A fitted model's guesses (not simulated directly)

Compound	Space group	System	Theory	Remark	Result
Ce8Pa2Nb2SeO20	No. 166	-	ML-DFT-r2SCAN	-	estimated E_gap 0.00 eV
Be4SiO6	No. 21	-	ML-GW (G0W0 from r2SCAN)	-	estimated E_gap 10.32 eV
tetragonal KAlF4(001) grown on WAl2(001) [I4/mmm]	-	-	ML-r2SCAN+rVV10	this method failed a lab check	work of interfacial separation 0.17 J m⁻²
WTe2	P63/mmc	V on W's site	ML-r2SCAN+rVV10 with HSE06 band edges	further charges may be stable	acceptor level (0/-1) above Ev 0.32 eV
melt-quenched amorphous IGTO (In:Sn:Ga = 46:39:15)	-	-	ML-DFT-r2SCAN	a learned potential made the glass	εs 15.1
melt-quenched amorphous Al-Nb-O (cation ratio Al:Nb = 57:43)	-	-	ML-r2SCAN with HSE06's shift	a learned potential made the glass; this method failed a lab check	estimated optical gap E_opt from Tauc extrapolation 4.37 eV
Ni2Pt3Au	No. 123	-	ML-DFT-r2SCAN	-	plasma frequency 6.37 eV
monolayer ZrS3 on VTe2	-	-	ML-r2SCAN+rVV10	-	rigid work of separation 0.30 J m⁻²
C2H2O4Cu	No. 19	-	ML-r2SCAN+rVV10	-	CBM effective mass 16.2 m_e
GeClBr	No. 156	-	ML-r2SCAN+rVV10	-	CBM effective mass 0.50 m_e
Li3Be2Cr3Br13Cl3	No. 2	-	ML-r2SCAN+rVV10	-	bulk modulus B 18.9 GPa
melt-quenched amorphous La21.1Si10Zr8.8O42.1N18	-	-	ML-r2SCAN+rVV10	a learned potential made the glass	E_form -2.95 eV per atom